Within ML-r²SCAN, Ge2IrNd (Cmcm) is found to have a modulus of elasticity in tension of 111 GPa. Within ML-r2SCAN+rVV10, Sn16H18N2O3 (P21) is found to have an energy separation between the two highest valence bands of 0.02 eV.